Learned estimates of DFT results for possibly hypothetical materials:

We ran ML-r²SCAN+rVV10 on Na2TeF6 (space group P2_1/c, #14) and found that its vibrational Helmholtz free energy at 600 K is -117 meV per atom. We ran ML-DFT-r2SCAN on Li2CdGeO4 (space group P-1, #2) and found that its vibrational Helmholtz free energy at 600 K is -39 meV per atom. We ran ML-r²SCAN+rVV10 on CuAsTe2 (space group Pnma, #62) and found that its vibrational Helmholtz free energy at 600 K is -220 meV per atom. When K3Na3Y3TaNb2O15 (space group P-1) is calculated with ML-DFT-r2SCAN, the vibrational Helmholtz free energy at 600 K is -71 meV per atom. We ran ML-DFT-r2SCAN on Ta3Cu4Al2 (space group I-4, #82) and found that its vibrational Helmholtz free energy at 600 K is -134 meV per atom. We ran ML-r²SCAN+U on TeTaMg2O6 (space group P1) and found that its vibrational Helmholtz free energy at 600 K is -45 meV per atom. When HfZr2C3 (space group P-3m1, #164) is calculated with ML-DFT-r2SCAN, the vibrational Helmholtz free energy at 600 K is -36 meV per atom. We ran ML-r²SCAN+U on Ba6Al2In3Ni4O21 (space group Cmcm, #63) and found that its vibrational Helmholtz free energy at 600 K is -68 meV per atom. We ran ML-DFT-r2SCAN on KNaSmSbO5 (space group P4/nmm) and found that its vibrational Helmholtz free energy at 600 K is -77 meV per atom. When Pd2GeSi (space group Pmc2_1, #26) is calculated with ML-DFT-r2SCAN, the vibrational Helmholtz free energy at 600 K is -147 meV per atom. When Cu3Mn3O8 (space group Pmmn, #59) is calculated with ML-r²SCAN+U, the vibrational Helmholtz free energy at 600 K is -42 meV per atom. We ran ML-r²SCAN+rVV10 on KAl3Ag6TeSe7 (space group C222_1, #20) and found that its vibrational Helmholtz free energy at 600 K is -210 meV per atom.